# Predictions of a model fitted to DFT for materials that may not exist

- hexagonal CsCdBr3 [#194], substitutional Bi on the Br site (Bi_Br): ML-HSE (remark: further charges may be stable) donor ionization energy (0/+) 2.1 eV
- rhombohedral AlCr3HfS8 [#160], T/K = 300: ML-r²SCAN κL along c 10 W m-1 K-1
- BaPd2Au [R-3m]: ML-r²SCAN elastic constant C11 142 GPa
- rhombohedral S16H39NaO6Ti3 [#146]: ML-r2SCAN+rVV10 shifted to the HSE06 gap direct-transition absorption coefficient α(589 nm) 0 per μm